# Learned estimates of DFT results

[ML-r2SCAN+rVV10 with HSE06 band edges] CaWO4(001) (I41/a) on MgPdF6(01-12) (R-3): valence band discontinuity ΔEv (positive if higher in CaWO4) = 1.87 eV
[ML-r2SCAN+rVV10] Sr3Cu [P63mc]: E_f = 0.04 eV atom⁻¹
[ML-DFT (r2SCAN)] PuLi2K2Se4 [C2/m]: high-frequency dielectric constant ε∞ (r2SCAN) = 5.47
[ML-r2SCAN+rVV10] SnGaLiO4(1 0 0) [I-4]: E_surf = 1.25 J/m2
[ML-DFT (r2SCAN)] amorphous Ti0.66B0.26La0.08OxNy (N/(N+O) = 0.45) (remark: a learned potential made the glass): static relative permittivity εr = 25.9
[ML-r2SCAN with HSE06 band edges] Ge(001) contacted by Ca3Au (remark: this method failed a lab check): n-SBH = 0.22 eV
[ML-r2SCAN+rVV10] BiNa2P2S7 [P21/c]: average electron effective mass = 1.55 m₀
[ML-r2SCAN with HSE06 band edges] NiZnO2 [Cmcm], O vacancy (remark: further charges may be stable): (0/−) acceptor level above the valence band = 2.59 eV
[an ML model of a dielectric-dependent hybrid + SOC] junction between BiGaO3 and Ca0.5Pb0.5Hf0.5Ti0.5O3 on a (001) KTaO3 substrate (remark: this method failed a lab check): conduction band discontinuity ΔEc (positive if higher in Ca0.5Pb0.5Hf0.5Ti0.5O3) = 0.44 eV
[ML-hybrid DFT (HSE06)] Sc3CSe2 [C2/m]: estimated energy band gap = 0.00 eV
[ML-r2SCAN+rVV10] I41/amd Sn(101) on P-3m1 Cs2PtC2(10-10) (remark: this method failed a lab check): work of separation per unit area = 0.39 J/m2
[ML-r2SCAN+rVV10] amorphous Ga11Hf50Te39 (remark: a learned potential made the glass): density (d) = 9.95 g/cm³
[ML-hybrid DFT (HSE06)] PbSb3OSe2S2F [C2/m]: estimated energy band gap = 1.40 eV
[ML-r2SCAN+rVV10] AlTaO4(010) (Pbcn) deposited on Cu3Sn(001) (Pmmn) (remark: this method failed a lab check): work of separation per unit area = 0.85 J/m2
[ML-hybrid DFT (HSE06)] Al6Ca6SiO17 [Fmmm]: estimated energy band gap = 5.21 eV
[ML-hybrid DFT (HSE06)] InTlO3 [R-3c]: high-frequency relative permittivity = 5.16
[ML-DFT (r2SCAN)] C8H12B2N4O5(0 0 1) [P21212], from the bulk band edges: ionisation energy = 5.97 eV
[ML-r2SCAN+rVV10] amorphous Si95Ni5 oxynitride with 23% N (remark: a learned potential made the glass): formation energy per atom = -2.41 eV atom⁻¹
[ML-DFT (r2SCAN)] Ba4Al7Zn [P4/mmm] (remark: without LO-TO splitting): maximum zone-center phonon frequency (no LO-TO splitting) = 335 cm^-1
[ML-r2SCAN+rVV10] monolayer ZrS3 on Nb2CS2: unrelaxed work of separation W_sep = 0.29 J/m2
[ML-r2SCAN+D4] Bi2S3 [R-3m], (01-18) surface: E_surf = 0.36 J/m2
[ML-DFT (r2SCAN)] Co7AsBi3 [I4/mmm]: estimated energy band gap = 0.00 eV
[ML-DFT (r2SCAN)] Cu5Mn6Ta [Pmmm]: shear modulus = 54 GPa
[ML-DFT (r2SCAN)] ZnFeTa4 [P4/mcc], neutral Ta vacancy, in the tantalum-rich limit: ΔEf = 3.25 eV
[ML-r2SCAN+rVV10] AlZn2Mg4LiTe8 [I-4m2], neutral Li vacancy, in the lithium-rich limit: ΔEf = 2.65 eV
[ML-r2SCAN+rVV10] amorphous Zr0.4Si0.25Hf0.21Ti0.14O2 (remark: a learned potential made the glass): formation energy per atom = -3.43 eV atom⁻¹
[ML-r2SCAN+rVV10] Sn3ZnTi5(10-11) [P63/mcm]: E_surf = 1.87 J/m2
[ML-r2SCAN+rVV10] two-layer SnI2 slab (remark: this method failed a lab check): separation energy per unit area = 0.186 J/m2
[ML-DFT (r2SCAN)] Ca2ZnRe [R-3m]: plasma energy ħω_p = 3.48 eV
[ML-DFT (r2SCAN)] Tb3Si2Ni12Pt2 [Pmmm]: unscreened plasma frequency ωp from the r²SCAN functional = 2.67 eV
[ML-r2SCAN+rVV10 with HSE06 band edges] single-layer phosphorene on a PdBi2 electrode (remark: this method failed a lab check): n-SBH = 0.33 eV
[ML-DFT (r2SCAN)] magnesium dititanate [C2/c], neutral Mg vacancy, in the magnesium-rich limit: ΔEf = 9.19 eV